Output of a DFT surrogate for real and hypothetical materials (not calculations)

Within ML-r2SCAN meta-GGA, NaCeHf₂N₄ (sodium cerium hafnium nitride) (Cmcm) is found to have a cohesive energy of 6.32 eV/atom.

Within ML-r2SCAN+U, Ba4Cu2TeSeO12 (P-1) is found to have an estimated band gap with spin-orbit coupling of 1.47 eV.

Within ML-r2SCAN, of the electrons alone, at long wavelengths, RbCa₇W₇ReO₃₂ (P4̄) is found to have a refractive index of 1.89.

Within ML-r2SCAN meta-GGA, NaGaGeAs₂ (R3m) is found to have a r2SCAN gap without the coupling of 0.61 eV.

Within ML-r2SCAN+rVV10, Rb₂Au₂TiTe₄ (rubidium gold titanium telluride) (C222) (T/K = 300) is found to have a median free path (heat carriers) of 14.2 nm.

the Tl-Ni-In-Rh compound Tl₂Ni₆InRh (C2/m) was studied in ML-r2SCAN meta-GGA, where its interband ε2 (2 eV) equals 18.8.

AgHg₂AlS₄ (silver mercury aluminum sulfide) (I4̄) (T/K = 300) was studied in ML-r2SCAN meta-GGA, where its frequency below which heat is carried (90%) equals 122 cm-1.

Within ML-r2SCAN meta-GGA, Y₇LuAs₈O₃₂ (Pm) is found to have a distance to the next conduction band of 0.71 eV.

NdWN3 (R3c) was studied in ML-r2SCAN meta-GGA, where its vibrational free energy (100 K) equals 64.3 meV/atom.

MgAl₂H₈ (magnesium alanate) (P3̄m1) was studied in ML-r2SCAN+rVV10, where its net magnetic moment equals 0.000 μB per atom.

the In-Ga-Sn compound In₆Ga₈Sn (P4/mnc) was studied in ML-r2SCAN meta-GGA, where its Young's modulus equals 22.8 GPa.

Cs₃Ta(O₂)₄ (cesium tetraperoxotantalate) (I4̄2m) was studied in ML-r2SCAN meta-GGA, where its vibrational free energy (600 K) equals -118 meV/atom.

Within ML-r2SCAN meta-GGA, the Y-Mn-Ga compound YMn₂Ga₉ (R3̄m) is found to have a spin polarisation at Fermi level of -19 %.

Ba2Al3Ga7Sn2 (P3m1) was studied in ML-r2SCAN meta-GGA, where its interband ε2 (2 eV) equals 30.1.

Within ML-r2SCAN+U, CeMnCl6 (P2/c) is found to have a vibrational free energy (100 K) of 22.8 meV/atom.

Within ML-r2SCAN meta-GGA, the Mg-Ni-Pd-Ru compound Mg₂NiPdRu₂ (P4/mmm) is found to have a volume of 14.4 Å³ per atom.

Within ML-r2SCAN meta-GGA, Y₆Al₂AgO₄ (yttrium aluminum silver oxide) (Cm) is found to have a mean sound speed of 3.47 km/s.

Within ML-r2SCAN+U, SrCuPt₂O₆ (strontium copper platinum oxide) (Cmmm) is found to have a Curie Weiss temperature of -9 K.

ThRu2Si2 (P-43m) was studied in ML-r2SCAN meta-GGA, where its formation energy with spin-orbit coupling equals -0.91 eV/atom.

Within ML-r2SCAN+rVV10 shifted to the HSE06 gap, RbLuS₂ (rubidium lutetium sulfide) (P6₃/mmc) is found to have a direct absorption at 589 nm of 0.0 per μm.

Within ML-r2SCAN+rVV10 with HSE06 band edges, rhombohedral GeTe(112̄0)/CaMoO₄(001) is found to have a conduction offset (film less substrate) of -0.20 eV.

Within ML-r2SCAN meta-GGA, ScTi₆N₈ (scandium titanium nitride) (Fm3̄m) is found to have a vibrational free energy (298 K) of 58 meV/atom.

Mo₂NiAs₂ (molybdenum nickel arsenide) (C2/m) was studied in ML-r2SCAN meta-GGA, where its volume equals 14.9 Å³ per atom.

Al₁₀SnAs₂Pd₂F₁₂ (P2₁) was studied in ML-r2SCAN and r2SCAN+rVV10, where its birefringence equals 0.619.